amorphous Si0.64B0.26Al0.05Mg0.05O1.795
functional: ML-r2SCAN
remark: a learned potential made the glass
static relative permittivity: 4.0

Na8Y3Sc3AlGaS16 (R3m, No. 160)
functional: ML-r2SCAN
electronic dielectric constant: 4.9

junction between HgxCd1−xS (x = 0.1875) and GaAs1−xSbx (x = 0.5) on a (001) InP substrate
functional: ML-HSE06+SOC
remark: this method failed a lab check
conduction band discontinuity ΔEc (positive if higher in GaAs0.5Sb0.5): 0.6 eV

Zn15BeV8N24 (P1)
functional: ML-r²SCANh
predicted VBM–CBM gap: 2.5 eV

SmSrNi4 (Cccm, No. 66), (023) facet
functional: ML-r2SCAN
r²SCAN ΔE_ads(F): -2.7 eV

Sr2Au3Zn (Fmmm, No. 69)
functional: ML-r2SCAN
plasma frequency: 4.9 eV

SrCuScSe2S (Cmcm, No. 63), Ni at the Sc position
functional: ML-HSE06
remark: further charges may be stable
E(0/−1) - E_VBM: 0.0 eV

KMn3AlCr2O11 (P21)
functional: ML-r2SCAN
conduction-band effective mass: 7 m₀

Re (rhenium) (P63/mmc, No. 194), isolated Cu impurity
functional: ML-r2SCAN
solution energy relative to the elemental solute: 0.7 eV

K6Ti18B4O45 (Pmmm, No. 47)
functional: ML-r2SCAN
conduction-band effective mass: 4 m₀

junction between CaHfO3 and SrZrxHf1−xO3 (x = 0.25) on a (001) NaNbO3 substrate
functional: an ML model of a dielectric-dependent hybrid+SOC
remark: this method failed a lab check
conduction band discontinuity ΔEc (positive if higher in SrZr0.25Hf0.75O3): -0.6 eV

Be3O(SeO4)2 (P21/m), interstitial O
functional: ML-DD-RSH-CAM
remark: further charges may be stable
E(+1/0) - E_VBM: 3.2 eV

amorphous Sr0.46Si0.46Ti0.08O1.54
functional: an ML model of a learned potential
mass density: 3.5 g/cm3

amorphous Sb41Si8S51
functional: an ML model of a learned potential
mass density: 3.9 g/cm3

YBi(BO3)2 (R-3), (0001) surface
functional: ML-r2SCAN
surface formation energy: 0.7 J/m²

Sr3Ga4Sn8Pd5 (Pmmm)
functional: ML-r2SCAN
E_form: -0.5 eV per atom

Ta6AlIr (Pm-3, No. 200)
functional: ML-r2SCAN
plasma frequency: 3.7 eV

LaAl2 (lanthanum dialuminide) (I41/amd, No. 141)
functional: ML-r2SCAN
shear modulus G: 45 GPa

PdIn2GeS4 (P1, No. 1), at 300 K
functional: ML-r2SCAN
isotopically pure lattice thermal conductivity: 4 W m-1 K-1

amorphous Si0.64Mg0.2Y0.16O1.72
functional: an ML model of a learned potential
mass density: 2.9 g/cm3

amorphous Si0.66Sc0.27Ti0.07O1.865
functional: ML-HSE06
remark: a learned potential made the glass
predicted bandgap with tail states: 5.0 eV

LuPtP (P-6m2, No. 187)
functional: ML-r2SCAN
predicted VBM–CBM gap: 0.0 eV

SnGaAsS (R3m, No. 160)
functional: ML-r²SCAN+rVV10, quasi-harmonic to first order
mean linear thermal expansion coefficient at room temperature from r2SCAN: 8 ppm/°C

Ba3CaAlO6 (R-3c, No. 167), pair of Ba_Ca and Ca_Ba antisite defects, charge: 0
functional: ML-r2SCAN
formation energy of a close antisite pair: 1.8 eV